Within ML-DFT (r2SCAN), glassy Zn₃₃.₈Ga₆.₄Si₅.₅O₅₄.₃ (remark: a learned potential made the glass) is found to have a dielectric constant κ (static) of 11.
amorphous Mg49Si22Na15Al14 oxide was studied in ML-DFT (r2SCAN) (remark: a learned potential made the glass), where its dielectric constant κ (static) equals 8.
glassy Al₃₂.₁Si₁₁.₃O₂₈.₃N₂₈.₃ was studied in ML-DFT (r2SCAN) (remark: a learned potential made the glass), where its dielectric constant κ (static) equals 9.
glassy Ta₂₄.₇Al₃.₃Ge₁.₈O₇₀.₂ was studied in ML-DFT (r2SCAN) (remark: a learned potential made the glass), where its dielectric constant κ (static) equals 16.